Approximate values from a learned model for real and hypothetical materials (not simulated directly).

ML-r2SCAN run on rhombohedral Mn₂Co₄CuSi (R3̄m, no. 166), (112̄0) surface finished: vacuum work function = 4.70 eV
ML-r2SCAN run on SiO₂/HfO₂ (amorphous, oxide dipole layer with P/Pa = 75/25) (remark: a learned potential made the glass; this method failed a lab check; the HfO2 is largely crystalline) finished: threshold voltage shift ΔVth = -0.555 V
ML-r2SCAN run on LaZn₄/Ga₂AsSb(001) finished: interfacial energy γ = -0.21 J/m^2
ML-r²SCAN+rVV10 run on fcc Al(111) grown on trigonal Nd₂O₂Se(011̄1) (remark: this method failed a lab check) finished: work of separation = 0.86 J/m^2